{"formula": "amorphous hafnium silicon aluminum oxynitride (Si/(Hf+Si+Al) = 0.34, Al/(Hf+Si+Al) = 0.11, N/(N+O) = 0.45)", "xc": "ML-r2SCAN with HSE06's shift", "remark": "a learned potential made the glass; this method failed a lab check", "estimated Tauc gap energy E_T [eV]": 3.8}
{"formula": "a-S0.54Ge0.4Sb0.06", "xc": "ML-r2SCAN with HSE06's shift", "remark": "a learned potential made the glass; this method failed a lab check", "estimated Tauc gap energy E_T [eV]": 1.2}